Neural-network predictions (not first-principles results):

compound & symmetry & functional & mean interband ε″ (800–2500 nm) \\
\hline
tetragonal AuIn$_{2}$Mg$_{2}$Gd & No. 115 & ML-DFT-r2SCAN & 34.0 \\